compound  symmetry  theory  mean electron effective mass [electron masses]
triclinic Sr2Si3SO11  P-1  ML-DFT-r2SCAN  0.5